Predictions of a model fitted to DFT (not first-principles results).

PbZrO3/KTaO3 heterojunction (substrate: SrSnO3(001)) by an ML model of a dielectric-dependent hybrid + spin-orbit coupling (remark: this method failed a lab check) → conduction-band edge of KTaO3 above that of PbZrO3 -0.58 eV